Estimated by a model fitted to DFT

## Ta-terminated Ta2N(0001) with an Au(001) overlayer
ML-estimated r2SCAN+rVV10 results
remark: this method has passed no lab check, and failed one on pairs that react
separation work: 4.51 J/m^2

## Si-terminated W5Si3(110) with a Ca(111) overlayer
ML-estimated r2SCAN+rVV10 results
remark: this method has passed no lab check, and failed one on pairs that react
separation work: 2.23 J/m^2

## defect chalcopyrite ZnIn2Te4(100) covered by cubic InP(110)
ML-estimated r2SCAN+rVV10 results
ideal work of separation (W_sep): 0.55 J/m^2

## tetragonal WO3(001) covered by cubic LaRh2(100)
ML-estimated r2SCAN+rVV10 results
remark: this method failed a lab check: work of separation
ideal work of separation (W_sep): 2.64 J/m^2

## CrB-type TaB(111) covered by orthorhombic BaPd(010)
ML-estimated r2SCAN+rVV10 results
ideal work of separation (W_sep): 1.47 J/m^2

## orthorhombic MgTe2O5(010) covered by hexagonal ZnS(10-10) [4H polytype]
ML-estimated r2SCAN+rVV10 results
ideal work of separation (W_sep): 0.67 J/m^2

## pyrite-type CuS2(100) covered by orthorhombic IrSi(101)
ML-estimated r2SCAN+rVV10 results
ideal work of separation (W_sep): 1.34 J/m^2

## rhombohedral NiTiO3(0001) covered by hexagonal NbSi2(0001)
ML-estimated r2SCAN+rVV10 results
remark: this method failed a lab check: work of separation
ideal work of separation (W_sep): 1.9 J/m^2